Estimates, from a fitted model

Columns: ML-estimated bandgap [eV]; ML-estimated Young's modulus [GPa]
Re₃P₇ | 0.61, 344
Cu₂.₀₅Zn₀.₉₈Sn₀.₅₉₄Mn₀.₃₉₆Se₄ (space group I4̄2m) | 1.20, 62
Mn(BiO₃)₂ | 1.26, 132
In0.09Ga0.91P | 2.24, 127
KIn(BrO₃)₄ | 4.78, 32.3
YbP₂BiO₈ | 3.50, 125
Sm₀.₅₈Nd₀.₄₂ScO₃ | 5.36, 219
Y₀.₉₂Mn₀.₀₈Bi₂ClO₄ | 2.25, 94
Rb₂Nb₂HgSe₁₁ | 1.47, 29.3
La₀.₂Nd₁.₈O₃ (space group P3̄m1) | 4.89, 137
TlHgBr3 (space group Cmcm) | 2.84, 20.1
Zr₃P₂O₉ | 4.63, 137
ScH₉N₃F₃ | 6.44, 29.2
Cu₁.₈Se₀.₉₂S₀.₀₈ | 1.50, 46.7
BaCdGeSe₄ | 2.55, 40.3
GaLa₃WO₉ | 3.68, 152
Sr₂La₄In₂Si₄O₁₉ | 4.97, 141
Gd₄Ti(SO)₄ | 1.11, 120
Ba₀.₀₁Sn₀.₉₉O₂ (space group P4₂/mnm) | 3.80, 257
Na₃Sb₁₁ | 0.65, 30.4
Cs0.25Ag0.75F | 3.08, 25.7
Cs₀.₈Rb₀.₂B₃O₅ | 6.80, 56
K₅DyW₄O₁₆ | 4.42, 52
Ba₁.₀₈Ca₀.₉₂ZnWO₆ | 3.60, 160